Machine-learning estimates, not calculations

ML-estimated HSE06 predicts that one In atom in place of a host W atom immediately neighbouring Zn substituting for W in bulk 2H-WSe2 has a binding energy of the complex formed via In_W(-1) + Zn_W(0) → In_W–Zn_W(-1) of 0.45 eV. ML-estimated HSE06 gives Mg on Al's site next to Nb on La's site in rhombohedral perovskite LaAlO3 a E_B (neutral) of 4.1 eV. surrogate HSE06 gives the nearest-neighbour pair of W substituting for Ga and the S_N substitutional defect in wurtzite GaN a complex binding energy with E_F at the valence band's top of -1.85 eV. ML-HSE06 gives Si on Hf's site next to interstitial Co in HfO2 in Pca21 an energy gain upon Si_Hf(-2) + Co_i(-1) → Si_Hf–Co_i(-3) of 1.07 eV. ML-estimated HSE06 predicts that Sc on the Ga site paired with Zr in place of one Ga atom in β-Ga2O3 has a binding energy at E_F = the conduction band's bottom of 0.08 eV. ML-HSE06 gives La on the Al sublattice as a nearest neighbour of a single Ta atom replacing Al in α-Al2O3 a binding energy (positive if they attract) (La_Al(0) + Ta_Al(+1) → La_Al–Ta_Al(+1)) of 0.36 eV. ML-HSE06 predicts that the Ga_Si-Fe_i pair in zinc-blende SiGe in F-43m (an ordered alloy) has a binding energy (positive if they attract) (Ga_Si(-1) + Fe_i(+1) + h⁺ → Ga_Si–Fe_i(+1)) of 0.44 eV. ML-estimated HSE06 gives tellurium on the silicon site next to interstitial chromium in diamond cubic Si in Fd-3m a neutral binding energy of 0.75 eV. ML-HSE06 gives a single C atom replacing N next to substitutional Si on the N site in h-BN in P63/mmc a binding energy (positive if they attract) (between neutral defects) of 2.27 eV. surrogate HSE06 predicts that fluorine replacing an oxygen atom next to a Na_i interstitial in low quartz (SiO2) has a binding energy (attraction positive) for F_O(-1) + Na_i(-1) → F_O–Na_i(-2) of 0.1 eV. ML-HSE06 gives B substituting for Si next to the Lu-on-Si substitution in orthorhombic Si2N2O a binding energy (positive if they attract) (Fermi level at the valence band's top) of 1.1 eV. ML-HSE06 predicts that one Co atom in an interstitial position immediately neighbouring H at an interstitial site in hexagonal La2O3 in P-3m1 has an association energy for Co_i(+2) + H_i(+1) → Co_i–H_i(+3) of -0.14 eV. ML-estimated HSE06 predicts that boron on the silicon site next to substitutional lanthanum on the silicon sublattice in β-Si3N4 has an energy gain upon B_Si(0) + La_Si(+1) → B_Si–La_Si(+1) of 1.51 eV. ML-estimated HSE06 gives the Ba_Hf-Mg_Hf pair in Hf0.5Zr0.5O2 in hafnia's polar orthorhombic form, with Hf and Zr in alternate (001) planes a stabilization energy of the pair in Ba_Hf(0) + Mg_Hf(+1) → Ba_Hf–Mg_Hf(+1) of 1.76 eV. ML-predicted HSE06 predicts that Ge on Mg's site next to La on Mg's site in MgO in Fm-3m has a binding energy when E_F lies at mid-gap of -0.66 eV. surrogate HSE06 gives the nearest-neighbour pair of the V_Hf defect and a single Hf vacancy in HfSiO4 in I41/amd a neutral complex dissociation energy of 1.8 eV.